Estimates, from a fitted model

# ML-estimated formation enthalpy per atom [eV/atom]; ML-estimated coefficient of linear thermal expansion [10⁻⁶/K]; ML-estimated Debye characteristic temperature [K]; ML-estimated melting point [K]; ML-estimated shear modulus [GPa]
Na4SrTi2SiO9, -2.86 13 490 1444 43.2
ErH3, -0.62 13 420 1383 56
Co$_{2}$Se$_{3}$I$_{12}$Br$_{4}$, -0.18 35 110 426 6.0
H2Rh2O4, -1.01 9 510 1366 79
V6Ge2Pb9N2O25, -1.78 14 250 1178 24.1
CaKCl3, -2.60 29 250 968 12.4
Gd$_{0.94}$Sc$_{0.06}$CoO$_{2.968}$ (No. 62), -2.61 10 480 2024 97
Yb$_{5}$Pt$_{4}$, -1.07 14 180 1711 33.4
ScCd$_{2}$, -0.32 17 260 1304 36.4
YbNiS$_{3}$, -1.24 13 300 1376 36.3
CeAs$_{2}$, -1.14 13 280 1719 45.5
Cs$_{6}$Bi$_{2}$Br$_{10}$S, -1.48 37 110 838 6.4
CaHF (No. 129), -2.45 19 520 1401 38.0
Ag$_{3}$PSe$_{3}$, -0.15 17 130 784 8.1
Pb$_{2.68}$Sn$_{0.32}$O$_{4}$, -1.20 16 200 1022 22.3
SbBr, -0.40 33 130 538 8.0
LaAsO$_{2}$I$_{2}$, -1.98 19 180 1048 15.9
SrAg$_{2}$I$_{2}$Cl$_{2}$, -1.32 26 130 723 8.7
Al2PdO4F2, -2.56 8 610 1455 89
ordered Al$_{0.5}$Ga$_{0.5}$, -0.04 20 320 494 29.2
Rb4TeO4, -1.64 30 190 984 10.3
CeFeO3, -2.88 11 450 2103 74
YAl3Co, -0.56 12 450 1481 67
TaCu$_{2}$, -0.01 11 330 1535 80